## Ca3Zn3(TeO6)(VO4)2 (P321)
ML-r²SCAN results
mh (∥ ab): 10 m₀

## ordered Ti0.875Zr0.125O2 (P1)
ML-r²SCAN results
electron polaron binding energy Ep: 330 meV